Task: estimate the ML-HSE06 with spin–orbit coupling result for the AlAs<sub>1−x</sub>Sb<sub>x</sub> (x = 0.375)–Cd<sub>0.4375</sub>Mg<sub>0.5625</sub>S<sub>0.875</sub>Te<sub>0.125</sub> heterointerface on GaAs(001) (remark: this method failed a lab check).
Answer: CBM of Cd<sub>0.4375</sub>Mg<sub>0.5625</sub>S<sub>0.875</sub>Te<sub>0.125</sub> relative to AlAs<sub>0.625</sub>Sb<sub>0.375</sub> -0.31 eV

Q: What does ML-r²SCAN+U give for the (061) surface of MnScTiO5 (space group Cmc21)?
A: The surface energy is 0.93 J/m^2.